Machine-learning estimates, not calculations

| Crystal | Space group | Case | Method | Result |
|---|---|---|---|---|
| 4H-SiC | - | pair made of a Ge-for-C substitution and a vanadium-for-Si substitution | surrogate DFT-HSE06 | association energy for Ge_C (q = +1) + vanadium_Si (q = +1) → (Ge_C–vanadium_Si) (q = +2) (isolated defects minus complex) 0.58 eV |
| anatase (TiO2) | - | complex of Be replacing a Ti atom and a Si atom occupying a Ti site | ML-predicted HSE06 | binding energy (positive if they attract) (between neutral defects) 0.59 eV |
| α-SnO | P4/nmm | Ti in place of one Sn atom beside an Al_Sn substitution | ML-HSE06 | binding energy when E_F lies at the valence band's top -0.01 eV |
| wurtzite GaN | - | nearest-neighbor pair of Nb substituting for Ga and a La_Ga substitution | estimated HSE06 | energy lowering upon pairing, La_Ga(0) + Nb_Ga(+1) → La_Ga–Nb_Ga(+1) 0.29 eV |
| hexagonal La2O3 | - | substitutional Br on the O site adjacent to one Sc atom in place of a host La atom | ML-estimated HSE06 | binding energy of the pair in charge state +1 0.73 eV |
| β-Ga2O3 | - | Ca_Ga-Fe_i complex | estimated HSE06 | defect-pair binding energy for Ca_Ga(0) + Fe_i(+2) → Ca_Ga–Fe_i(+2) 0.56 eV |
| germanium | - | Ga on Ge's site next to Te on Ge's site | ML-HSE06 | energy lowering upon pairing, Ga_Ge(-1) + Te_Ge(+2) → Ga_Ge–Te_Ge(+1) 0.83 eV |
| bixbyite Y2O3 | - | Cl_O-Hf_Y complex | ML-HSE06 | binding energy of the complex formed via Cl_O(0) + Hf_Y(0) → Cl_O–Hf_Y(0) 0.74 eV |
| cassiterite (SnO2) | - | nearest-neighbour pair of the Ta-on-Sn substitution and interstitial O | ML-predicted HSE06 | pair binding energy for a Fermi level at mid-gap 0.56 eV |
| zinc-blende GaP | F-43m | As_Ga-Cl_i pair | ML-predicted HSE06 | pair binding energy at total charge 0 0.92 eV |
| monoclinic HfO2 | - | nearest-neighbor pair of a V_Hf vacancy and a Lu atom occupying a Hf site | ML-HSE06 | binding energy (positive if they attract) (Fermi level at the host's own trapped hole's level) 0.09 eV |
| α-quartz SiO2 | - | Be occupying one Si site next to Hf substituting for Si | estimated HSE06 | binding energy (positive if they attract) (Fermi level at the conduction band's bottom) 0.25 eV |
| wurtzite AlN | - | As at a N site next to B on the Al site | estimated HSE06 | binding energy (positive if they attract) (As_N(+2) + B_Al(+1) → As_N–B_Al(+3)) 2.03 eV |
| monoclinic ZrO2 | P21/c | Si on Zr's site next to interstitial vanadium (V, which isn't a vacancy) | ML-predicted HSE06 | complex binding energy for neutral pair from neutral constituents (> 0 is attractive) 1.18 eV |
| zinc-blende AlAs | F-43m | Sc on Al's site next to interstitial O | ML-HSE06 | Fermi-level-dependent binding energy at the conduction band's bottom 0.31 eV |
| hafnon, HfSiO4 | - | N-on-O substitution in the first coordination shell of C substituting for O | estimated HSE06 | pair binding energy (C_O(0) + N_O(-1) → C_O–N_O(-1)) 0.91 eV |
| bixbyite In2O3 | Ia-3 | 1NN complex of Al at a site normally held by In with Fe occupying one In site | ML-HSE06 | binding energy of the pair in charge state +1 0.12 eV |
| rock-salt MgO | - | Be_Mg substitutional defect and Sb at a site normally held by Mg on neighbouring sites | surrogate HSE06 | complex binding energy, Be_Mg(0) + Sb_Mg(+1) → Be_Mg–Sb_Mg(+1) 0.64 eV |
| rhombohedral LaAlO3 | - | Ca on the La site paired with Zr on the Al site | estimated HSE06 | binding energy (positive if they attract) (between neutral defects) 5.34 eV |
| zinc-blende SiGe | F-43m | C_Ge-Sn_Ge complex, an ordered alloy | surrogate HSE06 | complex binding energy for total charge 0 0.14 eV |
| ZrSiO4 | I41/amd | first-neighbour pair formed by Ti at a site normally held by Si and Hf at a site normally held by Zr | ML-predicted HSE06 | binding energy (positive if they attract) (Hf_Zr(-1) + Ti_Si(-1) → Hf_Zr–Ti_Si(-2)) 0.24 eV |
| Hf0.5Zr0.5O2 in hafnia's polar orthorhombic form, with Hf and Zr in alternate (001) planes | - | Re occupying one Zr site and the Ca-on-Zr substitution on neighbouring sites | ML-predicted HSE06 | association energy for Ca_Zr(-2) + Re_Zr(+3) → Ca_Zr–Re_Zr(+1) 1.14 eV |
| cubic CeO2 | - | complex of a Ba atom occupying a Ce site and Ti on the Ce site | surrogate HSE06 | binding energy in the neutral charge state 1.05 eV |
| InGaZnO4 | P2/m | Ga on In's site next to La on Zn's site, an ordered alloy | ML-estimated HSE06 | Fermi-level-dependent binding energy at mid-gap 0.16 eV |